Rough figures, taken from calculations and perturbed at random.

For the 2D heterostructure PtSSe/WSeTe, the barrier height for electrons going from WSeTe to PtSSe at the approximate r2SCAN+rVV10 with HSE06 band edges level of theory is -0.71 eV.
Entry for P6/mmm YSi2 (11-20)/R-3m CuGaO2 (01-12) (remark: this method failed a lab check: a barrier's change between two metals on one substrate): approximate r2SCAN+rVV10 with HSE06 band edges hole barrier height = 1.70 eV.
We consider the H-vacancy pair (H(i)–V(O)) in anatase TiO2 (remark: the atom fills the vacancy), for which the approximate DFT-r2SCAN E(+3/+1) - E_VBM is 2.3 eV.
Using approximate r2SCAN (VASP, relaxed), we find that the ΦBn shift for the boron dopant replacing silicon at site 3 of plane 1, next to 2 Ti, 1 Ge and 2 Si atoms, at the interface between Si0.5Ge0.5 and amorphous Ti0.62(Si,Ge)0.38 (sample 1) is -0.03 eV.
For the Ge-Fe pair (GeGa–FeGa) in wurtzite GaN, approximate DFT-HSE06 gives the binding energy Eb (positive means attraction) for neutral defects as about 0.3 eV.
According to approximate DFT-r2SCAN, the E_f^vac for migration of the Zn(Ni)–V(Ni) pair in fcc Ni (Fm-3m, cubic) equals about 1.89 eV.
If you need the binding energy Eb (positive means attraction) for V(La)′′′ + H(i)^{•} ⇌ (V(La)-H(i))′′ for a vacancy of La next to interstitial H in hexagonal La2O3 (P-3m1), approximate PBE0 gives about 1.5 eV.
At the approximate DFT-r2SCAN level, the E(d = 5.13 Å) − E(nearest pair) for q = +1 (lowest found) for Al on In's site next to Si on In's site in bixbyite In2O3 (Ia-3) is about 0.6 eV.
The entry for the vacancy-vacancy pair (VZn–VZn) in zinc-blende ZnSe (remark: v_Zn–v_Zn can rearrange into a lower defect) records the approximate DFT-r2SCAN E(-2/-3) - E_VBM as about 1.1 eV.
Going by approximate r2SCAN+rVV10, the unrelaxed work of adhesion for monolayer ZrS3/Ru (10-10) (remark: the sheet didn't stay whole) should be 3.79 J m-2.
Modelling a vacancy of Ge next to interstitial H in diamond-cubic Ge (Fd-3m) with approximate DFT-HSE06, one finds that the binding energy Eb (positive means attraction) for V(Ge)′′ + H(i)′ ⇌ (V(Ge)-H(i))′′′ is about 1.7 eV.
